Fe0.47Nb0.04B0.49 glass
functional: ML-r2SCAN meta-GGA
remark: a learned potential made the glass
ΔEf: -0.05 eV atom⁻¹

GaNiZnO4 (space group C2/c)
functional: ML-r²SCAN+U and HSE06
ε(0): 10.8